Estimated by a model fitted to DFT

P4/nmm CuMnAs(100) on Fm-3m Pd(100) / estimated r2SCAN+rVV10 / work of separation: 3.63 J/m²
AgInS2(101)/ZnIn2Te4(100) junction / estimated r2SCAN+rVV10 / work of separation: 0.53 J/m²
monoclinic MoO2(10-1)/AlGaN2(100) [wurtzite (11-20)] junction / estimated r2SCAN+rVV10 (remark: this method failed a lab check: work of separation) / work of separation: 1.75 J/m²
InBi(001)/BaTiF6(01-12) junction / estimated r2SCAN+rVV10 (remark: this method failed a lab check: work of separation) / work of separation: 0.26 J/m²
AuSn(10-11)/V5Si3(110) junction / estimated r2SCAN+rVV10 / work of separation: 2.84 J/m²
TiIr3(110)/TiSi2(021) [Cmcm] junction / estimated r2SCAN+rVV10 / work of separation: 5.32 J/m²
Ag3Sn(001)/MgTa2O6(100) junction / estimated r2SCAN+rVV10 (remark: this method failed a lab check: work of separation) / work of separation: 0.47 J/m²
Pmmn Cu3Ge(001) on P4/mmm MnPt(110) / estimated r2SCAN+rVV10 / work of separation: 2.92 J/m²